Approximate values: calculated results with some random noise added.

Question: For the Ga–Cu complex (Ga$_{\mathrm{Zn}}$–Cu$_{\mathrm{Zn}}$) in B4 ZnO, what is the E$_{bind}$ (positive means attraction) for E$_{F}$ at the VBM in approximate HSE06? Answer: about 0.1 eV.
Checked the approximate PBE0 E$_{bind}$ (positive means attraction) for C$_{\mathrm{O}}^{2+}$ + Mg$_{\mathrm{Ga}}^{-}$ → (C$_{\mathrm{O}}$-Mg$_{\mathrm{Ga}}$)$^{+}$ for the Mg–C complex (Mg$_{\mathrm{Ga}}$–C$_{\mathrm{O}}$) in monoclinic Ga$_{2}$O$_{3}$ (remark: the host may rearrange around C_O–Mg_Ga(+1); the host may rearrange around C_O(+2)) and got 0.9 eV.
If you need the E$_{bind}$ (positive means attraction) for Sc$_{\mathrm{Al}}^{0}$ + V$_{\mathrm{Al}}^{3-}$ → (Sc$_{\mathrm{Al}}$-V$_{\mathrm{Al}}$)$^{3-}$ for the vacancy–Sc complex (V$_{\mathrm{Al}}$–Sc$_{\mathrm{Al}}$) in wurtzite AlN (P6$_{3}$mc) (remark: Sc_Al–v_Al can rearrange into a lower defect; v_Al can rearrange into a lower defect), approximate r²SCAN gives 0.23 eV.
Method: approximate HSE06; property: E$_{bind}$ (positive means attraction) for E$_{F}$ at the CBM; structure: the Sb–N complex (Sb$_{\mathrm{Ge}}$–N$_{\mathrm{Ge}}$) in diamond-cubic Ge (Fd$\bar{3}$m); value: about 1.0 eV.
If you need the E$_{bind}$ (positive means attraction) for E$_{F}$ at the VBM for Se on As's site next to Si on Ga's site in zinc-blende GaAs (F-43m), approximate HSE06 gives -0.32 eV.
In the case of the C–C complex (C$_{\mathrm{N}}$–C$_{\mathrm{N}}$) in alpha-GaN, the E$_{bind}$ (positive means attraction) for C$_{\mathrm{N}}^{-}$ + C$_{\mathrm{N}}^{-}$ → (C$_{\mathrm{N}}$-C$_{\mathrm{N}}$)$^{2-}$ from approximate HSE06 is about -0.15 eV.
For reference, the approximate r²SCAN E$_{bind}$ (positive means attraction) for Mg$_{\mathrm{B}}^{-}$ + S$_{\mathrm{N}}^{+}$ → (Mg$_{\mathrm{B}}$-S$_{\mathrm{N}}$)$^{0}$ for the S–Mg complex (S$_{\mathrm{N}}$–Mg$_{\mathrm{B}}$) in cubic BN is about -0.06 eV.
The entry for the Zr–Zr complex (Zr$_{\mathrm{In}}$–Zr$_{\mathrm{In}}$) in bixbyite In$_{2}$O$_{3}$ (Ia$\bar{3}$) records the approximate HSE06 E$_{bind}$ (positive means attraction) for Zr$_{\mathrm{In}}^{+}$ + Zr$_{\mathrm{In}}^{+}$ → (Zr$_{\mathrm{In}}$-Zr$_{\mathrm{In}}$)$^{2+}$ as 0.0 eV.
Within the approximate HSE06 approximation, the E$_{bind}$ (positive means attraction) for C$_{\mathrm{Si}}^{0}$ + Ge$_{\mathrm{Si}}^{0}$ → (C$_{\mathrm{Si}}$-Ge$_{\mathrm{Si}}$)$^{0}$ for the Ge–C complex (Ge$_{\mathrm{Si}}$–C$_{\mathrm{Si}}$) in alpha-quartz SiO$_{2}$ takes the value 0.02 eV.
Entry for P on In's site next to Sn on In's site in zinc-blende InP (F-43m): approximate HSE06 E$_{bind}$ (positive means attraction) for P$_{\mathrm{In}}^{0}$ + Sn$_{\mathrm{In}}^{+}$ → (P$_{\mathrm{In}}$-Sn$_{\mathrm{In}}$)$^{+}$ = about 0.3 eV.
The entry for the vacancy–P complex (V$_{\mathrm{Si}}$–P$_{\mathrm{Si}}$) in beta-Si$_{3}$N$_{4}$ (remark: P_Si–v_Si can rearrange into a lower defect; v_Si can rearrange into a lower defect) records the approximate HSE06 E$_{bind}$ (positive means attraction) for E$_{F}$ at midgap as 2.50 eV.
The approximate r²SCAN number for the E$_{bind}$ (positive means attraction) for Al$_{\mathrm{Zr}}^{-}$ + V$_{\mathrm{O}}^{+}$ → (Al$_{\mathrm{Zr}}$-V$_{\mathrm{O}}$)$^{0}$ of the vacancy–Al complex (V$_{\mathrm{O}}$–Al$_{\mathrm{Zr}}$) in monoclinic ZrO$_{2}$ (P2$_{1}$/c) is 0.45 eV.
Approximate HSE06 | the vacancy–C complex (V$_{\mathrm{N}}$–C$_{\mathrm{B}}$) in zinc-blende BN (remark: C_B–v_N can rearrange into a lower defect; v_N can rearrange into a lower defect) | E$_{bind}$ (positive means attraction) for C$_{\mathrm{B}}^{+}$ + V$_{\mathrm{N}}^{+}$ → (C$_{\mathrm{B}}$-V$_{\mathrm{N}}$)$^{2+}$ | -0.61 eV
Evaluating the E$_{bind}$ (positive means attraction) for As$_{\mathrm{Ge}}^{+}$ + V$_{\mathrm{Ge}}^{4-}$ → (As$_{\mathrm{Ge}}$-V$_{\mathrm{Ge}}$)$^{3-}$ for As on Ge's site next to a vacancy of Ge in diamond-cubic Ge (Fd-3m) with approximate HSE06 gives about 1.6 eV.
In the approximate HSE06 description of the In–Au complex (In$_{\mathrm{Si}}$–Au$_{\mathrm{Si}}$) in Si-I, the E$_{bind}$ (positive means attraction) for E$_{F}$ at the VBM is about 1.70 eV.
Question: For the vacancy–Te complex (V$_{\mathrm{As}}$–Te$_{\mathrm{As}}$) in cubic GaAs (remark: the host may rearrange around Te_As–v_As(0); Te_As–v_As can rearrange into a lower defect; v_As can rearrange into a lower defect), what is the E$_{bind}$ (positive means attraction) for Te$_{\mathrm{As}}^{+}$ + V$_{\mathrm{As}}^{-}$ → (Te$_{\mathrm{As}}$-V$_{\mathrm{As}}$)$^{0}$ in approximate r²SCAN? Answer: 0.4 eV.
With the approximate HSE06 functional, the E$_{bind}$ (positive means attraction) for E$_{F}$ at midgap for Y on Hf's site next to Zr on Hf's site in HfO2 (Pca21) works out to about -0.21 eV.
The value we adopt for the approximate r²SCAN E$_{bind}$ (positive means attraction) for B$_{\mathrm{Si}}^{-}$ + Mg$_{\mathrm{Si}}^{-}$ → (B$_{\mathrm{Si}}$-Mg$_{\mathrm{Si}}$)$^{2-}$ of the Mg–B complex (Mg$_{\mathrm{Si}}$–B$_{\mathrm{Si}}$) in quartz (SiO$_{2}$) (P3$_{2}$21) is 0.08 eV.
